Estimated by a model fitted to DFT

ML-predicted r²SCAN+rVV10 run on cubic Cu3Au(100) on perovskite KMgH3(100) (remark: this method failed a lab check: work of separation) finished: interfacial work of separation = 0.69 J/m^2
ML-predicted r²SCAN+rVV10 run on tetragonal FePd(101) on rhombohedral Al2O3(0001) (remark: this method failed a lab check: work of separation) finished: interfacial work of separation = 1.52 J/m^2
ML-predicted r²SCAN+rVV10 run on rutile RuO2(100) on cubic BaMoO3(100) finished: interfacial work of separation = 1.99 J/m^2
ML-predicted r²SCAN+rVV10 run on tetragonal Sr2Nb5O9(001) on stannite Cu2CdGeTe4(001) (remark: this method failed a lab check: work of separation) finished: interfacial work of separation = 1.04 J/m^2
ML-predicted r²SCAN+rVV10 run on Fm-3m Al(111) on P4mm BaTiO3(100) (remark: this method failed a lab check: work of separation) finished: interfacial work of separation = 1.39 J/m^2
ML-predicted r²SCAN+rVV10 run on cubic TaIr3(100) on tetragonal Cu2S(101) (remark: this method failed a lab check: work of separation) finished: interfacial work of separation = 3.32 J/m^2
ML-predicted r²SCAN+rVV10 run on hcp Tl(0001) on trigonal Sc2C(0001) finished: interfacial work of separation = 1.96 J/m^2
ML-predicted r²SCAN+rVV10 run on film of Y(0001) on ζ-Fe2N-structured Mo2C(111) (remark: this method has passed no lab check, and failed one on pairs that react) finished: interfacial work of separation = 3.4 J/m^2
ML-predicted r²SCAN+rVV10 run on α2-Ti3Al(0001) on TaN(10-10) [P-6m2] finished: interfacial work of separation = 3.81 J/m^2
ML-predicted r²SCAN+rVV10 run on P42/mnm MoO2(100) on P63/mmc BaNiO3(10-10) (remark: this method failed a lab check: work of separation) finished: interfacial work of separation = 0.52 J/m^2
ML-predicted r²SCAN+rVV10 run on orthorhombic Y3Ge5(001) on cubic NaCl(100) (remark: this method failed a lab check: work of separation) finished: interfacial work of separation = 0.3 J/m^2
ML-predicted r²SCAN+rVV10 run on tetragonal BiOCl(001) on orthorhombic antiperovskite Ba3GeO(010) finished: interfacial work of separation = 0.73 J/m^2
ML-predicted r²SCAN+rVV10 run on rock-salt NdTe(100) on tetragonal PaAs2(001) finished: interfacial work of separation = 1.04 J/m^2
ML-predicted r²SCAN+rVV10 run on P6/mmm SrPd5(10-10) on Cmcm ZrSi(001) finished: interfacial work of separation = 4.07 J/m^2
ML-predicted r²SCAN+rVV10 run on orthorhombic Pd2B(010) on orthorhombic CoGe2(201) finished: interfacial work of separation = 2.4 J/m^2
ML-predicted r²SCAN+rVV10 run on C40 NbGe2(10-10) on rhombohedral RbNdS2(10-11) (remark: this method failed a lab check: work of separation) finished: interfacial work of separation = 0.83 J/m^2